Q: What does ML-r²SCAN give for the (110) surface of KLi(NO3)2 (space group I-42d)?
A: The ionization energy is 6.73 eV.

Q: What does ML-r²SCAN give for a K1 Lu2 Na3 O5(130) slab (space group Cmcm)?
A: The ionization energy is 3.37 eV.

Task: estimate the ML-r²SCAN result for the (110) surface of Al2Sn2O7 (space group I4/m).
Answer: ionization energy 7.19 eV

Task: estimate the ML-r²SCAN result for an In1 O3 Sc1(31-2) slab (space group C2/m).
Answer: ionization energy 6.26 eV